Crystal	Functional	Remark	n-SBH [eV]
WIr on CdZnTe2(001)	ML-r²SCAN with HSE06 band edges	this method failed a lab check	0.95
V3Pt on top of 4H-SiC(000-1)	ML-r²SCAN with HSE06 band edges	this method failed a lab check	1.24
PtIn2 on top of Ge(111)	ML-r²SCAN with HSE06 band edges	this method failed a lab check	0.71
V3Pt on top of β-Ga2O3(100)	ML-r²SCAN with HSE06 band edges	this method failed a lab check	0.29